Estimated by a model fitted to DFT

Within ML-estimated HSE06, Be on Hf's site next to Ta on Zr's site in Hf0.5Zr0.5O2 in hafnia's polar orthorhombic form, with Hf and Zr in alternate (001) planes is found to have a binding energy (positive if they attract) (between neutral defects) of 3.98 eV. One Cu atom in an interstitial position with an empty Si lattice site as its nearest neighbour in 3C-SiC was studied in ML-predicted HSE06, where its binding energy of the complex formed via v_Si(0) + Cu_i(+1) → v_Si–Cu_i(+1) equals 1.9 eV. Al at a Si site paired with an extra, interstitial Fe atom in alpha-quartz SiO2 (P3221) was studied in estimated HSE06, where its binding energy (positive if they attract) (Al_Si(-1) + Fe_i(+2) → Al_Si–Fe_i(+1)) equals 2.94 eV. The nearest-neighbour pair of one Ag atom in place of a host Si atom and a vacant Si site in diamond cubic Si was studied in ML-HSE06, where its neutral binding energy equals 3.02 eV. I substituting for O with the Zr-on-Hf substitution as its nearest neighbour in monoclinic HfO2 was studied in ML-estimated HSE06, where its binding energy (positive if they attract) (Fermi level at mid-gap) equals 0.12 eV. Mo on the Ga sublattice paired with the Ga vacancy at nearest-neighbour distance in beta-Ga2O3 was studied in estimated HSE06, where its binding energy (positive if they attract) (Mo_Ga(+1) + v_Ga(-2) → Mo_Ga–v_Ga(-1)) equals 2.31 eV. Ca on Zr's site next to Ga on O's site in monoclinic ZrO2 (P21/c) was studied in surrogate HSE06, where its binding energy of the -1 complex equals 1.07 eV. Within ML-HSE06, a complex of C replacing a N atom and substitutional Sr on the Si sublattice in β-Si3N4 is found to have a binding energy associated with C_N(+1) + Sr_Si(+2) → C_N–Sr_Si(+3) of 2.13 eV. Within ML-HSE06, a complex of Nb on the Al site and a Sn_Al substitution in alpha-Al2O3 is found to have a binding energy (positive if they attract) (Nb_Al(-2) + Sn_Al(-1) → Nb_Al–Sn_Al(-3)) of 0.5 eV. Within ML-estimated HSE06, the nearest-neighbour pair of the S_N substitutional defect and one Y atom in place of a host Ga atom in wurtzite GaN is found to have a binding energy (positive if they attract) (S_N(+1) + Y_Ga(0) → S_N–Y_Ga(+1)) of -0.15 eV. Within surrogate HSE06, the 1NN complex of one Si atom in place of a host Ga atom with one N atom in an interstitial position in zinc-blende GaAs (F-43m) is found to have a binding energy with pair and constituents neutral of 1.61 eV. A nearest-neighbor pair of substitutional Zn on the Ga sublattice and a Ba atom occupying a Ga site in CuAu-type InGaAs2 (an ordered alloy) was studied in ML-predicted HSE06, where its binding energy of the 0 complex equals 0.39 eV. Within ML-HSE06, a single Si atom replacing P in the first coordination shell of a single B atom replacing Ga in zinc-blende GaP (F-43m) is found to have a charge-neutral pair binding energy of 0.3 eV. Fe on B's site next to O on N's site in BN (F-43m) was studied in ML-predicted HSE06, where its binding energy associated with Fe_B(-1) + O_N(-1) → Fe_B–O_N(-2) equals 2.29 eV. The V_W defect in the first coordination shell of Si occupying one W site in 2H-WS2 (P63/mmc) was studied in estimated HSE06, where its equilibrium binding energy at mid-gap equals 0.57 eV. One Ga atom in place of a host S atom as a nearest neighbour of Mg at a site normally held by Mo in bulk 2H-MoS2 was studied in estimated HSE06, where its pair binding energy (Ga_S(0) + Mg_Mo(-1) → Ga_S–Mg_Mo(-1)) equals 1.51 eV. A complex of substitutional hafnium on the indium sublattice and a Mg_In substitution in InGaZnO4 (P2/m) (an ordered alloy) was studied in estimated HSE06, where its neutral binding energy equals 2.95 eV.